Estimates, from a fitted model

Columns: ML-estimated static dielectric constant; ML-estimated energy gap [electron volts]; ML-estimated total thermal conductivity [W/(cm K)]; ML-estimated volume per atom [Å^3]; ML-estimated formation enthalpy [eV/atom]
Li7Gd2Cl3O5, 11 5.82 0.025 13.2 -2.67
Eu2Mg2Si4O13, 9 3.38 0.050 11.6 -3.30
PbBr4, 9 2.12 0.0055 36 -0.56
Al6Sb2RuSO17, 7.6 3.35 0.039 13.8 -2.51
Ca2I2TeO9, 10 3.73 0.014 15.1 -1.69
KCoVO4, 8 1.84 0.023 14.8 -2.14
Ba4WN4O, 20 2.00 0.014 20 -1.36
Sr2GdNbO6, 32 3.98 0.022 14.3 -3.37
Ce3SiO8, 19 3.15 0.062 13.0 -3.62
ZnTa4O11, 31 4.29 0.027 11.7 -2.94
NaMnBSe3, 10 2.35 0.017 23 -0.72
La2CuSnS6, 20 1.34 0.009 22 -1.53
LuCa4B3O10, 10 6.38 0.026 12.3 -3.29
Si3(LaO3)4, 14 6.60 0.031 13.4 -3.65
Sr3Nb2CuO9, 32 2.49 0.022 12.7 -2.92
SmNb3S3O18, 15 3.53 0.021 13.8 -2.30